# Surrogate-model predictions for known or invented materials (not simulated directly)

With ML-DFT-r2SCAN, we obtain for Ba16O15Se [#229] a low-frequency dielectric constant of 62.0.
Calculations on CsBiMgSe3 [Cmcm] with ML-DFT-r2SCAN yield a low-frequency dielectric constant of 30.2.
Calculations on manganese(II) selenide [#186] with ML-HSEsol yield a low-frequency dielectric constant of 7.6.
With ML-r2SCAN and r2SCAN+rVV10, we obtain for HgIn4P4S [#160] a low-frequency dielectric constant of 14.1.
With ML-DFT-r2SCAN, we obtain for BaMnSc2S5 (barium manganese scandium sulfide) [#62] a low-frequency dielectric constant of 17.9.
With ML-PBEsol+U, we obtain for CsRh3O6 (cesium rhodium oxide) [#189] a low-frequency dielectric constant of 12.0.
With ML-r2SCAN and r2SCAN+rVV10, we obtain for CaF2 [R-3m] a low-frequency dielectric constant of 8.2.
With ML-r2SCAN+U and HSE06, we obtain for Sr4ScCoSb2O12 [#14] a low-frequency dielectric constant of 22.5.
With ML-DFT-r2SCAN, we obtain for SrCa2O3 (strontium calcium oxide) [#71] a low-frequency dielectric constant of 17.1.
Calculations on Na2CuAlF7 [Imma] with ML-DFT-r2SCAN yield a low-frequency dielectric constant of 6.9.
With ML-r2SCAN and r2SCAN+rVV10, we obtain for Sr5Bi2Te2Se6 [P-3m1] a low-frequency dielectric constant of 22.6.
With ML-DFT-r2SCAN, we obtain for CaNdGaO4 (calcium neodymium gallium oxide) [#62] a low-frequency dielectric constant of 11.0.
With ML-DFT-r2SCAN, we obtain for Cs3Li2MgPSeS [#129] a low-frequency dielectric constant of 10.7.
With ML-r2SCAN and r2SCAN+rVV10, we obtain for Sr2Zn2Sb2O [#194] a low-frequency dielectric constant of 17.0.
With ML-DFT-r2SCAN, we obtain for ordered Y6Mo0.5W0.5O12 [#148] a low-frequency dielectric constant of 23.8.
Calculations on Rb5K2Ag8V5O20 [#5] with ML-DFT-r2SCAN yield a low-frequency dielectric constant of 8.4.
Calculations on Bi4O5I2 [#4] with ML-r2SCAN+U, with HSE06's ε∞ yield a low-frequency dielectric constant of 25.9.
Calculations on Al4B6O15 [#146] with ML-DFT-r2SCAN yield a low-frequency dielectric constant of 5.37.
With ML-r2SCAN+U and HSE06, we obtain for CaNpTa2NiO10 [#2] a low-frequency dielectric constant of 20.7.
Calculations on Na5S5Cl [#11] with ML-DFT-r2SCAN yield a low-frequency dielectric constant of 7.7.
With ML-DFT-HSE06, we obtain for Tb(TeO3)F [P21/m] a low-frequency dielectric constant of 8.7.
Calculations on Ca2LaSbO6 [#14] with ML-DFT-HSE06 yield a low-frequency dielectric constant of 21.3.
Calculations on LiWSbO6 [#149] with ML-DFT-r2SCAN yield a low-frequency dielectric constant of 23.9.
Calculations on La3BiMoS3O18 [P-3m1] with ML-DFT-r2SCAN yield a low-frequency dielectric constant of 14.2.
Calculations on lithium tetrafluoroaurate [#140] with ML-DFT-r2SCAN yield a low-frequency dielectric constant of 5.60.
Calculations on Ba3AlO4F [#140] with ML-DFT-r2SCAN yield a low-frequency dielectric constant of 22.0.
Calculations on CrTaO4 [P2/c] with ML-r2SCAN+U, with HSE06's ε∞ yield a low-frequency dielectric constant of 18.7.
Calculations on CrV2O6 (chromium vanadium oxide) [#7] with ML-PBEsol+U yield a low-frequency dielectric constant of 33.8.
Calculations on dibarium silicate [#138] with ML-r2SCAN0 yield a low-frequency dielectric constant of 13.6.
Calculations on copper(II) metaphosphate [#14] with ML-DFT-r2SCAN yield a low-frequency dielectric constant of 5.66.
Calculations on YZnSbO [#129] with ML-DFT-r2SCAN yield a low-frequency dielectric constant of 27.2.
Calculations on barium monoferrite [#173] with ML-r2SCANh yield a low-frequency dielectric constant of 12.7.